A fitted model's guesses.

formula & functional & unrelaxed separation energy per unit area [J/m²] \\
\hline
Cd(10-10) contact to 1L PtSe2 & ML-r²SCAN+rVV10 & 0.5 \\